crystal  symmetry  system  method  remark  result
RbScGa4CTeSe5  Cm  As on C's site  an ML model of the study of a defect (r²SCAN, against HSE06's band edges)  further charges may be stable  ΔE_f of the defect at midgap under optimal growth conditions for its formation 1.08 eV
bcc Li(100) grown on rhombohedral Ga7Te10(01-12)  -  -  ML-r²SCAN+rVV10  this method failed a lab check  work of separation per unit area 1.71 J/m^2
MgTa2RhIr2Al2  P-4m2  -  ML-r2SCAN  -  free-carrier plasma frequency 2.98 eV
Pb(111)/N-terminated antiperovskite-type Ti3AlN(001) interface  -  -  ML-r²SCAN+rVV10  this method failed a lab check  interface separation energy 1.27 J/m^2
non-crystalline Si0.51Na0.25P0.24Ox  -  -  ML-r2SCAN  a learned potential made the glass  static relative permittivity 4.91
orthorhombic Sr2Rh2Si  Immm  -  ML-r2SCAN  -  E_f -0.61 eV atom⁻¹
amorphous Hf75Al16Ta9 oxide  -  -  ML-r²SCAN+rVV10  a learned potential made the glass  formation energy E_f -3.60 eV atom⁻¹
ZnxCd1−xSe (x = 0.4375)–AlAs1−xSbx (x = 0.8125) heterointerface, (001) orientation, at the in-plane lattice constant of InP  -  -  ML-HSE06+SOC  this method failed a lab check  valence band offset of the first layer with respect to the second layer -1.27 eV
YxBi1−xGaO3 (x = 0.5)–PbTiO3 heterointerface, (001) orientation, at the in-plane lattice constant of SrHfO3  -  -  an ML model of a dielectric-dependent hybrid+SOC  this method failed a lab check  valence band offset of the first layer with respect to the second layer -0.35 eV
Rb28Ni9W2O30  P-1  -  ML-r²SCAN+U+rVV10  -  CBM effective mass 31 m_e
Si(110) contacted by V2AlC, with Hf segregation  -  -  ML-r2SCAN  -  energy per unit interface area 0.13 J/m^2
amorphous Mg55Si30Sc15 oxide  -  -  ML-r2SCAN  a learned potential made the glass  estimated band gap including tail states 4.19 eV
MgSc on amorphous HfO2  -  -  ML-r2SCAN  a learned potential made the glass; this method failed a lab check  WF_eff 3.29 eV
V2O5  Pnma  -  ML-HSE06  -  estimated energy gap 3.49 eV
non-crystalline P0.64Zn0.36Ox  -  -  ML-r²SCAN+rVV10  a learned potential made the glass  formation energy E_f -2.24 eV atom⁻¹
monoclinic KCuVF7  C2/c  -  ML-r²SCAN+U and HSE06  -  ε(0) 7.4
(001)-oriented monoclinic Ag3Bi8S13 surface  C2/m  -  ML-r²SCAN+rVV10  -  E_surf 0.41 J/m^2
ScAs on ZnO(10-10)  -  -  ML-r2SCAN  -  energy per unit interface area -1.57 J/m^2
Fm-3m KCl(110) on I-42d AgInS2(101)  -  -  ML-r²SCAN+rVV10  this method failed a lab check  work of separation per unit area 0.43 J/m^2
bcc Mo(110)/cubic Rb2SnCl6(111) stack  -  -  ML-r²SCAN+rVV10 with HSE06 band edges  this method failed a lab check  n-type barrier height 0.01 eV
rhombohedral RbLuSe2(0001)/cubic YN(100) interface  -  -  ML-r²SCAN+rVV10 with HSE06 band edges  -  valence band offset of the film with respect to the substrate 1.14 eV
ML α-In2Se3 (tetrahedral In down) supported on PdBi2  -  -  ML-r²SCAN+rVV10 with HSE06 band edges  this method failed a lab check  n-type barrier height 0.13 eV
trigonal Mg5GaIn6  P-3m1  -  ML-r2SCAN  -  estimated energy gap 0.00 eV
hexagonal MoS2(0001) grown on orthorhombic FeSe2(001)  -  -  ML-r²SCAN+rVV10  this method failed a lab check  work of separation per unit area 0.34 J/m^2
non-crystalline Si-La-O-N (cation ratio Si:La = 91:9, N/(N+O) = 0.4)  -  -  ML-r2SCAN  a learned potential made the glass  energy of formation -2.15 eV atom⁻¹
Sb-doped Ag at 550 K  -  -  ML-r2SCAN  -  GB segregation free energy -0.17 eV
C8H6ClBr  P1  -  ML-r²SCAN+rVV10  -  hole mass 5.6 m_e
SrZr2Be2ReO9  C222  -  ML-r²SCANh  -  ε(0) 19.0
orthorhombic CsHgSb  Cmcm  300 K  ML-r²SCAN+rVV10  -  isotopically pure κ_ph 0.57 W/(m K)
ML WS2 supported on TiN(110)  -  -  ML-r²SCAN+rVV10  -  rigid work of separation 1.10 J/m^2
orthorhombic ZnAl6SiP8  Imm2  neutral P monovacancy, under phosphorus-rich conditions  ML-r2SCAN  -  formation energy E_f 3.93 eV
amorphous Mg89Si6Al5 oxide  -  -  ML-r²SCAN with HSE06's shift  a learned potential made the glass; this method failed a lab check  estimated optical band gap E_g from the Tauc plot 4.40 eV